Estimates only: a machine-learned model predicted what each named method would give, and no value below is a calculation or measurement. Some random noise has been added.

The table lists the ML-estimated r2SCAN+rVV10 impurity-modified work of separation for a layer of Rh (001) on a substrate of BaWO4 (001) with 1.1e15 atoms/cm² of B sandwiched between them (remark: this method failed a lab check: a work of adhesion's change between two substrates) as about 1.1 J/m².
With the ML-estimated DFT (r2SCAN) functional, the interface segregation energy for a single Cr interstitial located at the Ge (100)/Sr (fcc) boundary (remark: an idealized interface) works out to about -3.5 eV.
System: As substituting for Si at the interface that Si (100) forms with Pd (fcc) (remark: an idealized interface); functional: ML-estimated DFT (r2SCAN); segregation energy per dopant atom: -0.52 eV.
Estimated relaxed adhesion energy (work per area to split the interface, minimized over which surface keeps the impurity) for Mo (110)/LaScO3 (010) with a sheet density of 4.6e14 C atoms per cm² between film and substrate (remark: not checked against measurements) (ML-estimated DFT (r2SCAN)): 1.0 J/m².
System: Ge containing the Mn interstitial attached to a complex of one vacancy and two Si on adjoining lattice sites; functional: ML-estimated hybrid DFT (HSE06); sequential binding energy (energy with which the preformed neutral cluster holds one further neutral interstitial): 4.2 eV.
Method: ML-estimated r2SCAN+rVV10; property: work of separation after relaxation; structure: a film of Au (001) on TiN (001) with an amount of B equivalent to 0.80 ML at the interface (remark: this method has passed no lab check, and failed one on pairs that react); value: 1.9 J/m².
For the best-site segregation energy (interface minus semiconductor interior) of substitutional Te at the interface that Ge (110) forms with Ag (fcc) (remark: an idealized interface), ML-estimated DFT (r2SCAN) yields -2.1 eV.
The ML-estimated DFT (r2SCAN) value of the segregation energy per atom (most stable interface position minus a position inside the semiconductor) for the Au interstitial at the Si (100) face beneath a layer of BaSi (remark: an idealized interface) is -2.8 eV.
For a defect pair of a tantalum substitutional on indium and a sodium interstitial defect in zincblende InP, ML-estimated hybrid DFT (HSE06) gives the binding energy (positive if they attract) (between neutral defects) as 0.7 eV.
Method: ML-estimated DFT (r2SCAN); property: interface segregation energy (lowest-energy interface site minus semiconductor bulk site); structure: the Al_Si substitutional defect at an interface site in the NbPt2/Si (110) stack (remark: an idealized interface); value: -1.7 eV.
Going by ML-estimated DFT (r2SCAN), the solute segregation energy (energy with the dopant at its preferred interface site less that with it in the semiconductor) for the Zn interstitial located at the Si (110)/CoSi (FeSi type) boundary (remark: an idealized interface) should be -2.52 eV.
If ML-estimated DFT (r2SCAN) is used for an interface between HfGa3 and Si (110) containing an interstitial Fe atom (remark: an idealized interface), the resulting segregation energy (negative when the best interface site is more stable than a site inside the semiconductor) is about -1.9 eV.
For reference, the ML-estimated r2SCAN+rVV10 film-substrate work of separation (including relaxation, with the impurity remaining on the surface where it is more stable) for the Sn (100)-on-AlF3 (01-12) interface carrying 2.1 S atoms per square nanometre (remark: this method failed a lab check: a work of adhesion's change between two substrates) is 0.4 J/m².
Result for a single Te atom replacing Si at the junction of HfSi and SiGe (110) (remark: an idealized interface), ML-estimated DFT (r2SCAN) level, best-site segregation energy (interface minus semiconductor interior): about -2.4 eV.
[ML-estimated r2SCAN+rVV10] The relaxed work of adhesion for the Mo (110)/Mo-terminated Mo2B (001) boundary decorated with 1.6e14 H atoms per square centimetre (remark: this method has passed no lab check, and failed one on pairs that react) is about 5.4 J/m².
The value we adopt for the ML-estimated hybrid DFT (HSE06) pairing energy (neutral defects, isolated defects minus complex) of the La_W–C_Se center in 2H-WSe2 (P63/mmc) is 1.0 eV.
